Read every value below as a machine-learned estimate of what the stated method would give, not as a calculation or measurement. Some random noise has been added.

Result for the Fe interstitial at the interface between IrO2 and Si(111) (remark: an idealized interface), surrogate r2SCAN meta-GGA level, segregation energy (minimum dopant energy over interface sites minus its energy within the semiconductor): -2.25 eV.
With exchange and correlation described by surrogate r2SCAN meta-GGA, the interfacial work of separation for La(111) on VB(101) (CrB structure) with 1.3e15 Ti atoms per square centimetre between them (remark: not checked against measurements) is 2.3 J m⁻².
If surrogate r2SCAN meta-GGA is used for Mg substituting for Si at the junction of V3Si and Si(110) (remark: an idealized interface), the resulting segregation energy (final minus initial energy as the dopant leaves the semiconductor interior for the best interface site) is about -2.70 eV.
For a complex of vanadium on the Be site and the Fe interstitial in wurtzite BeO (P63mc), the binding energy (positive if they attract) (between neutral defects) at the surrogate HSE06 hybrid DFT level of theory is 0.5 eV.
Here the binding energy (positive if they attract) (between neutral defects) for the zirconium-fluorine pair ($\mathrm{Zr_{i}}$–$\mathrm{F_{O}}$) in HfO$_2$ (Pca2$_1$) is given by surrogate HSE06 hybrid DFT as -0.45 eV.
Our surrogate r2SCAN meta-GGA estimate of the dopant segregation energy (best interface site relative to the semiconductor interior, negative if the interface is preferred) for a single B atom replacing Si at the interface that SiGe(001) forms with Zr2Si (remark: an idealized interface) is -1.0 eV.
In the surrogate HSE06 hybrid DFT description of vanadium in an interstitial position neighboring chlorine on the nitrogen site in alpha-GaN, the association energy for neutral pair from neutral constituents (energy released on pairing) is about 0.3 eV.
As for the Ga(010)/Y2O3(110) (bixbyite structure) junction incorporating an amount of O equivalent to 1/2 ML (remark: not checked against measurements), the relaxed separation work (lower of the values for leaving the impurity on the film or on the substrate) with surrogate r2SCAN meta-GGA comes out at 1.75 J m⁻².
Modelling an interstitial Cr atom at the interface between TiC and Si(111) (remark: an idealized interface) with surrogate r2SCAN meta-GGA, one finds that the best-site segregation energy (interface minus semiconductor interior) is about -2.5 eV.
Estimated relaxed separation energy per unit area for NiAl(110) on WSi-terminated W5Si3(110) (W5Si3 structure) with S at an areal density of 11.2 nm^-2 trapped beneath the film (remark: this method has passed no lab check, and failed one on pairs that react) (surrogate r2SCAN+rVV10): 1.6 J m⁻².
In the case of the complex formed by Mn at an interstitial site and a Hf atom occupying an In lattice site in CuAu-I ordered In0.5Ga0.5As (P-4m2, no. 115, ordered alloy structure), the binding energy Eb for neutral pair from neutral constituents (positive = bound) from surrogate HSE06 hybrid DFT is about 0.6 eV.
Q: What is the surrogate r2SCAN meta-GGA best-site segregation energy (interface minus semiconductor interior) for a single Cr interstitial at the interface between ZrGe (FeB type) and Si(111) (remark: an idealized interface)? A: -2.1 eV.
Applied to the In(101)/VN(001) (rock salt structure) interface with F at 3/4 monolayer coverage (remark: not checked against measurements), surrogate r2SCAN meta-GGA gives the relaxed separation work (lower of the values for leaving the impurity on the film or on the substrate) as 0.89 J m⁻².
For interstitial S where CoSi (FeSi type) meets Si(111) (remark: an idealized interface), we find the surrogate r2SCAN meta-GGA bulk-to-interface transfer energy (dopant energy at the best interface site minus that in the semiconductor) to be -2.32 eV.
The surrogate HSE06 hybrid DFT data give the E_bind for neutral defects (isolated defects minus complex) for a vacancy of La next to Sb on Al's site in rhombohedral LaAlO3 (R-3c) as 5.6 eV.
If you need the interface segregation energy (lowest-energy interface site minus semiconductor bulk site) for one Pd atom in an interstitial position at the interface between Ir2Si (Co2Si type) and Si(111) (remark: an idealized interface), surrogate r2SCAN meta-GGA gives -1.4 eV.
Method: surrogate r2SCAN meta-GGA; property: film-substrate work of separation (including relaxation, with the impurity remaining on the surface where it is more stable); structure: Rh(001) on Sc2O3(110) (bixbyite structure) with Cl at an areal density of 4.4 nm^-2 trapped beneath the film (remark: not checked against measurements); value: 0.3 J m⁻².
The E$_{bind}$ (neutral defects, energy released on pairing) for the strontium–titanium complex (Sr$_{La}$–Ti$_{Al}$) in rhombohedral AlLaO$_{3}$, according to surrogate HSE06 hybrid DFT, is about 4.4 eV.
